These calculated values have been blurred a little, so none is exact

Formula & Space group & System & Theory & Remark & Result \\
\hline
monoclinic HfO2 & P2_1/c, No. 14 & Mg-Sc pair (Mg_{Hf}–Sc_{Hf}) & approximate HSE06 hybrid DFT & - & (−/3−) charge transition level above the VBM 1.5 eV \\
wurtzite GaN & - & S-F pair (S_{N}–F_{i}) & approximate HSE06 hybrid DFT & the host may rearrange around S_N–F_i(+2) & (2+/0) charge transition level above the VBM 0.53 eV \\
4H-SiC & - & O-Ti pair (O_{C}–Ti_{Si}) & approximate HSE06 hybrid DFT & - & acceptor ionization energy (0/−) 2.41 eV \\